Machine-learning estimates, not calculations

compound & symmetry & case & functional & result \\
\hline
bulk 2H-WS2 & - & phosphorus at a sulfur site paired with a Te_S substitution & estimated HSE06 & binding energy for E_F pinned at the valence band's top 0.08 eV \\
diamond cubic Si & - & 1NN complex of Zn substituting for Si with a single N interstitial & ML-predicted HSE06 & binding energy (positive if they attract) (Zn_Si(-1) + N_i(+1) → Zn_Si–N_i(0)) 1.55 eV \\
BN & F-43m & Sc on the B sublattice with Br occupying one N site as its nearest neighbour & estimated HSE06 & binding energy, neutral complex from neutral partners 0.69 eV \\
wurtzite GaN & - & nearest-neighbor pair of a La_Ga substitution and substitutional carbon on the gallium sublattice & ML-predicted HSE06 & binding energy of the complex formed via C_Ga(+1) + La_Ga(+1) → C_Ga–La_Ga(+2) 1.03 eV \\
2H-WSe2 & P63/mmc & Ge on W's site next to Ti on W's site & ML-HSE06 & binding energy (positive if they attract) (between neutral defects) 0.01 eV \\
monoclinic HfO2 & - & titanium at a hafnium site beside a Nb_Hf substitution & surrogate HSE06 & binding energy (attraction positive) for Nb_Hf(+1) + Ti_Hf(0) → Nb_Hf–Ti_Hf(+1) 0.08 eV \\
β-Ga2O3 & - & extra H atom between lattice sites in the first coordination shell of substitutional Ti on the Ga site & estimated HSE06 & binding energy of the neutral pair 0.02 eV \\
InGaZnO4 & P2/m & nearest-neighbor pair of La replacing a Zn atom and K at a Zn site, an ordered alloy & surrogate HSE06 & binding energy (positive if they attract) (between neutral defects) 2.73 eV \\